Surrogate-model predictions for known or invented materials.

formula	theory	remark	work of separation [J/m²]
cubic MgAg(111) grown on orthorhombic Fe3C(010)	ML-r²SCAN+rVV10	this method failed a lab check	2.75
tetragonal Ta2Ni(101) grown on cubic BN(100)	ML-r²SCAN+rVV10	this method failed a lab check	4.35
tetragonal CuGaS2(110) grown on cubic InP(111)B	ML-r²SCAN+rVV10	this method failed a lab check	0.87
orthorhombic CrB4(101) grown on cubic GaN(110)	ML-r²SCAN+rVV10	this method failed a lab check	2.34
hexagonal Sr(0001) grown on trigonal Sc2C(01-11)	ML-r²SCAN+rVV10	this method failed a lab check	1.20
tetragonal AlInAs2(112) [zincblende (110)] grown on cubic Rb2Se(111)	ML-r²SCAN+rVV10	this method failed a lab check	0.20
tetragonal Ba2OTe(001) grown on trigonal SiO2(10-11), lattice match 3	ML-r²SCAN+rVV10	this method failed a lab check	1.35
hexagonal NbAu2(10-11) grown on cubic Sr3BiN(100)	ML-r²SCAN+rVV10	this method failed a lab check	1.89
P4/nmm CaHI(001) on Fm-3m GeTe(100)	ML-r²SCAN+rVV10	this method failed a lab check	0.26
rhombohedral Bi2Te2Se(0001) grown on hexagonal Re(0001)	ML-r²SCAN+rVV10	this method failed a lab check	1.51
C2/c Y2GeO5(20-1) on Fm-3m CaF2(111)	ML-r²SCAN+rVV10	this method failed a lab check	0.93
P4/mmm K2PtCl4(100) on P63/mmc MoSe2(0001)	ML-r²SCAN+rVV10	this method failed a lab check	0.17
cubic LiBr(100) grown on Rb3N(11-20) (P6/mmm), lattice match 2	ML-r²SCAN+rVV10	this method failed a lab check	0.31
cubic Ir3Ge7(100) grown on triclinic HfZrO4(001) [baddeleyite (001)]	ML-r²SCAN+rVV10	this method failed a lab check	1.15
tetragonal AlInP2(100) [zincblende (110)] grown on monoclinic ZrS3(001)	ML-r²SCAN+rVV10	this method failed a lab check	0.24
cubic ThO2(110) grown on orthorhombic CaTiO3(100), lattice match 3	ML-r²SCAN+rVV10	this method failed a lab check	1.20
I4/mmm MoSi2(101) on P63/mmc Ru(10-11)	ML-r²SCAN+rVV10	this method failed a lab check	4.90
Pnma Nb2C(100) on Pnma Tl2S(100)	ML-r²SCAN+rVV10	this method failed a lab check	2.09
P-4m2 InGaP2(112) [zincblende (110)] on Pa-3 MgSe2(100)	ML-r²SCAN+rVV10	this method failed a lab check	0.63
tetragonal CuAlS2(110) grown on cubic FeSi(100)	ML-r²SCAN+rVV10	this method failed a lab check	1.48
cubic ZrRh3(111) grown on cubic GaAs(110)	ML-r²SCAN+rVV10	this method failed a lab check	2.82
P4/nmm TaMoN(001) on Cmc21 Si2N2O(010)	ML-r²SCAN+rVV10	this method failed a lab check	2.27
orthorhombic La2TiO5(001) grown on monoclinic ZrO2(110)	ML-r²SCAN+rVV10	this method failed a lab check	2.27
cubic ThO2(110) grown on cubic SrTiO3(100)	ML-r²SCAN+rVV10	this method failed a lab check	1.79